Formula, Space group, Method, Effective hole mass for density of states calculations [m₀]
Tl2YUTe4, "P2/m, no. 10", ML-r2SCAN+rVV10, 2.16
K3GaO3, "P21/c, no. 14", ML-r2SCAN meta-GGA, 17.8
K2WO2S2, "C2/c, no. 15", ML-r2SCAN+rVV10, 2.63
LiAc2GaO6, Fm-3m, ML-r2SCAN+U, 7.2
Cd4GeTe6, "Cc, no. 9", ML-r2SCAN+rVV10, 1.02
K3In3HfS8, R-3m, ML-r2SCAN+rVV10, 4.9
Y3Sb5O12, "I-43m, no. 217", ML-r2SCAN meta-GGA, 10.7
BiSb3XeO2F16, "Pnma, no. 62", ML-r2SCAN+rVV10, 12.6